Rough figures, taken from calculations and perturbed at random.

In the approximate r2SCAN (VASP, relaxed) description of a-Zr₀.₅₀Si₀.₅₀/Si interface model 3 with P_Si in plane 4 (site 1, 4 Si in the first shell), the energy of segregation from the bulk is -0.4 eV.
Turning to a film of TiW (110) [bcc (110)] on CdZnTe₂ (100) [zincblende (110)] (remark: this method failed a lab check: work of separation), the approximate r2SCAN+rVV10 interfacial work of separation amounts to about 2.5 J/m².
In the case of As migration by the interstitial mechanism in HfO2 (Pca21, polar orthorhombic, charge -1), the E_mig along [1 0 0] from approximate HSE06 hybrid DFT is about 0.24 eV.
For Mg at the Al position paired with a La vacancy in rhombohedral lanthanum aluminate (R-3c) (remark: the host may rearrange around Mg_Al–v_La(0)), the association energy (neutral defects, positive means attraction) expected from approximate HSE06 hybrid DFT is about 1.79 eV.
Within the approximate HSE06 hybrid DFT approximation, the association energy (neutral defects, positive means attraction) for B at the Ga position paired with S at the As position in zinc-blende gallium arsenide takes the value -0.43 eV.
Checked the approximate r2SCAN+rVV10 interfacial work of separation for P3221 SiO2(01-11) on C2/m MgV2O6(001) and got about 1.90 J/m².
When Si_Al, Si_Ga or Si_In at the In₀.₅Al₀.₅P/In₀.₅Ga₀.₅P(001) interface (incorporated dose: 0.78x10^14 at/cm2) is treated with approximate r2SCAN meta-GGA, the energy of segregation to the interface from within In₀.₅Ga₀.₅P is 0.12 eV.
Density functional theory with approximate HSE06 hybrid DFT puts the association energy (neutral defects, positive means attraction) for a substitutional N impurity paired with a substitutional Te impurity in diamond cubic silicon (Fd-3m) at about 2.03 eV.
With the approximate r2SCAN meta-GGA functional, the upper limit on E_mig for 3D diffusion for La migration by the vacancy mechanism in HfO2 (P21/c, monoclinic, on Hf's site, paired with a vacancy of Hf, charge -5) works out to about 5.1 eV.
The approximate PBE0 result for the association energy ((Ga_{Al}–Hᵢ)[−2] from Ga_{Al}[−1] + Hᵢ[−1], positive means attraction) of Ga on Al's site next to interstitial H in α-Al2O3 (R-3c) (remark: some electrons of Ga_Al–H_i(-2) may be the host's own) is about 0.08 eV.
For BN/Sb₂Te₂Se bilayer (remark: this method failed a lab check: barrier for holes), the approximate r2SCAN+rVV10 with HSE06 band edges valence-band edge of the bottom layer above that of the top layer is 1.91 eV.
Turning to interstitial Be (Beᵢ) diffusion in disilicon dinitride oxide (Cmc2₁, orthorhombic, charge state +2), the approximate r2SCAN meta-GGA upper limit on E_mig for 3D diffusion amounts to 4.2 eV.
